Neural-network predictions for real and hypothetical materials (not first-principles results).

ML-DFT (r2SCAN) gives Ti9O2N4 (space group P-3c1, #165) an unscreened plasma frequency of 2.66 eV. ML-DFT (r2SCAN) predicts that Sr2Ge5N8(001) surface (space group P2_1, #4) has an IP of 4.27 eV. ML-r2SCAN+rVV10 gives cubic Pd3Sn(100) grown on 3R-CuCrO2(1-102) (remark: this method failed a lab check) an ideal work of separation of 1.67 J/m^2. ML-r2SCAN with HSE06 band edges gives As on the S site in RuS2 (ruthenium disulfide) (space group Pa-3, #205) (remark: further charges may be stable) a transition level ε(0/-1) measured from the VBM of 0.30 eV. ML-r2SCAN+D3 predicts that Ge46Ga8Se46 glass (remark: a learned potential made the glass) has a ΔEf of -0.15 eV/atom. ML-r2SCAN+rVV10 gives LiBiBr4 (lithium bismuth bromide) (space group P2/m, #10) an electron effective mass of 0.52 mₑ. ML-r2SCAN with HSE06 band edges predicts that F on Se's site in Mg2ZnSeS2 (space group Cmc21) (remark: further charges may be stable) has a transition level ε(+1/0) measured from the VBM of 2.86 eV. ML-DFT (r2SCAN) predicts that Y3Tl6SnGeSb3Te14 (space group R3) has a modulus of elasticity in shear of 15.6 GPa. ML-r2SCAN+rVV10 predicts that Rb3CsCe2Se6 (rubidium cesium cerium selenide) (space group C2/m, #12) has a formation energy of -1.73 eV/atom. ML-HSE06 on a learned potential's paths predicts that Ca vacancy (V_Ca) diffusion in Sr5Ca5Ge4As12 (space group Pbam, #55) (ion charge: 2, path: the easiest) has a migration energy of 0.87 eV. ML-r2SCAN with HSE06 band edges predicts that ScB2 on top of Si(111) (remark: this method failed a lab check) has an electron Schottky barrier of 0.33 eV. ML-DFT (r2SCAN) gives the (201) surface of Th5AsTe4 (space group C2/m) an E_surf of 0.76 J/m^2.